Estimates, from a fitted model

For each compound: ML-estimated formation enthalpy [eV/atom]; ML-estimated shear modulus μ [GPa]; ML-estimated bulk modulus [GPa]; ML-estimated linear thermal expansion coefficient [ppm/K]
PrNbO4 is -3.39 51 132 9.3
NbAl<sub>1.89</sub>Cu<sub>0.11</sub> is -0.41 90 141 10.5
Ce<sub>6</sub>Mn is -0.07 14 25.4 13.3
FeB2O4 is -2.39 90 184 5.5
Cs<sub>0.95</sub>Rb<sub>0.05</sub>Sb is -0.51 6.0 13.3 33.3
ZrH<sub>4</sub>SN<sub>2</sub> is -0.69 17 27.6 16.0
Pt<sub>2</sub>IrSe<sub>6</sub> is -0.37 31 55 11.3
IrBr<sub>4</sub> is -0.32 7.9 14.6 29.0
Y<sub>2</sub>BaSe<sub>4</sub> is -2.25 28 55 12.5
PdCa is -0.66 22 62 19.7
NbAl0.5Cu1.5 is -0.22 80 174 10.5
PdCoF<sub>6</sub> is -1.76 27 29.1 18.8
Pd<sub>2</sub>Ta<sub>3</sub>F<sub>19</sub> is -2.86 13 17.8 21.8
PdSr<sub>2</sub>O<sub>4</sub> is -2.14 57 122 12.3
Sn<sub>3</sub>Mg<sub>2</sub>S<sub>5</sub> is -0.92 27 48.1 15.0
Ti<sub>2</sub>Ho<sub>2</sub>Se<sub>7</sub> is -1.59 31 62 14.3
Cd<sub>3</sub>Mg<sub>2</sub>Na<sub>2</sub>Cl<sub>12</sub> is -1.76 10 22.7 26.0
K2Y2NbF13 is -3.77 21 35.7 21.2
TbH<sub>3</sub> is -0.63 53 85 13.2
Cu<sub>8</sub>GeTe<sub>6</sub>MoSe<sub>2</sub> is -0.21 23 50 12.6
PbCd<sub>2</sub>Cl<sub>8</sub> is -1.15 9 21.7 23.5
BiO<sub>0.01</sub>S<sub>0.99</sub>I is -0.40 12 23.3 22.4
Au<sub>2</sub>AlZnLiF<sub>12</sub> is -2.20 19 32.6 21.6
BTe<sub>2</sub> is 0.07 13 21.2 16.7
Mn<sub>3</sub>O<sub>0.1</sub>N<sub>1.85</sub> is -0.46 90 138 13.5
cesium silver neodymium chloride (Cs₂AgNdCl₆) is -2.18 11 25.9 24.9
NaCu<sub>2</sub>Te<sub>2</sub> is -0.41 13 39.3 27.0
Zr<sub>2</sub>N is -1.41 80 164 6.8
Mn<sub>2</sub>CeSiGe<sub>2</sub> is -0.53 66 98 14.9
Na<sub>2</sub>CaSe<sub>2</sub>O<sub>8</sub> is -1.73 23 43.8 21.5
Ce2CrN3 is -1.56 90 161 9.9
Yb2Ir is -0.60 24 72 14.3